Surrogate-model predictions for materials that may not exist

ML-r²SCAN gives orthorhombic Sr3In2N4 (space group Pnna) a phonon free energy at 100 K of 42.6 meV atom⁻¹. ML-r²SCAN gives tetragonal MgMo2O7 (space group P42/nmc) a phonon free energy at 100 K of 71.0 meV atom⁻¹. ML-r²SCAN gives orthorhombic SrSi2Tm2O8 (space group Pnma) a phonon free energy at 100 K of 76.2 meV atom⁻¹. ML-r²SCAN gives cubic pyrochlore Ca2Nb2O7 a phonon free energy at 100 K of 60.4 meV atom⁻¹. ML-r²SCAN gives triclinic LiRa4B3N6 (space group P1) a phonon free energy at 100 K of 71.2 meV atom⁻¹. ML-r²SCAN gives trigonal Hf3Nb3Sn3Ir2Ru (space group P3m1) a phonon free energy at 100 K of 22.8 meV atom⁻¹. ML-r²SCAN+rVV10 gives RbInS2 (space group Imm2) a phonon free energy at 100 K of 22.3 meV atom⁻¹. ML-r²SCAN predicts that C6H8N2O2 (space group P-1) has a phonon free energy at 100 K of 207.0 meV atom⁻¹. ML-r²SCAN+rVV10 predicts that tetragonal SrBeCd2Hg4Te8 (space group I-42m) has a phonon free energy at 100 K of 7.8 meV atom⁻¹. ML-r²SCAN+U predicts that triclinic Ca3Mn2Ir2O12 (space group P1) has a phonon free energy at 100 K of 63.5 meV atom⁻¹. ML-r²SCAN predicts that tetragonal Ag2InGaTe4 (space group I-42m) has a phonon free energy at 100 K of 9.4 meV atom⁻¹. ML-r²SCAN+U gives trigonal KRbNiF4 (space group P312) a phonon free energy at 100 K of 35.0 meV atom⁻¹. ML-r²SCAN gives SmTaO4 (space group P2/c) a phonon free energy at 100 K of 65.0 meV atom⁻¹. ML-r²SCAN predicts that rhombohedral Ra3Gd2O9 (space group R-3c) has a phonon free energy at 100 K of 42.1 meV atom⁻¹. ML-r²SCAN gives tetragonal Ti3Pt4Bi2Sb2 (space group I-42m) a phonon free energy at 100 K of 23.1 meV atom⁻¹. ML-r²SCAN predicts that orthorhombic MnFeCu4Ge2O8 (space group Cmc21) has a phonon free energy at 100 K of 56.7 meV atom⁻¹.